Note: every value here is a machine-learned estimate of the named method's result; none was calculated or measured. Some random noise has been added.

The short answer is that the ML-HSE06 binding energy (positive if they attract) (between neutral defects) for a defect pair of the manganese interstitial and a tin substitutional on gallium (Mn_i–Sn_Ga) in indium gallium zinc oxide (InGaZnO4) (P2/m, ordered mixed crystal) is about -0.53 eV.
In the case of Al on Zn's site next to interstitial Mo in ZnTe (F-43m), the pair binding energy (positive means attraction) for neutral defects from ML-HSE06 is about 0.9 eV.
For a system consisting of a nearest-neighbor Ta_i–Bi_In pair in indium phosphide (InP), the ML-HSE06 pairing energy (positive if bound) for neutral defects is 1.17 eV.
Within the ML-HSE06 approximation, the complex binding energy for neutral pair from neutral constituents (isolated defects minus complex) for a Te substitutional on As neighboring a B substitutional on Al in zinc-blende AlAs (F-43m) takes the value about 0.9 eV.
When the Ru_N–V_N center in sinoite (disilicon dinitride oxide) is treated with ML-HSE06, the binding energy (positive if they attract) (between neutral defects) is 2.0 eV.
For reference, the ML-HSE06 neutral-state binding energy for the nearest-neighbour configuration of one vanadium atom adsorbed on the sheet and Sn occupying one W site in monolayer tungsten diselenide is about 2.9 eV.
The value we adopt for the ML-HSE06 pair binding energy (neutral pair from neutral constituents, positive means attraction) of Ti on In's site next to interstitial Ta in zinc-blende InP (F-43m) is 1.2 eV.
In this work, the binding energy (neutral defects, isolated defects minus complex) for the Au–W complex (Au_i–W_i) in tetragonal O3SrTi at the ML-HSE06 level is 2.6 eV.
For interstitial Li next to interstitial Ni in 2H-WS2 (P63/mmc), ML-HSE06 gives the pairing energy (positive if bound) for neutral defects as 0.7 eV.
What does ML-HSE06 give for the Eb (neutral defects, positive means attraction) of a Hf-on-Ti substitution paired with a Ga-on-Ti substitution in rutile TiO2 (P4_2/mnm)? 0.6 eV.
With the ML-HSE06 functional, the association energy (neutral pair from neutral constituents, positive if bound) for carbon-site fluorine paired with carbon-site sulfur in 3C-SiC works out to 1.6 eV.
The table lists the ML-HSE06 association energy for neutral defects (positive means attraction) for a Znᵢ-Re_Al pair in θ-Al₂O₃ (No. 12) as about 0.5 eV.
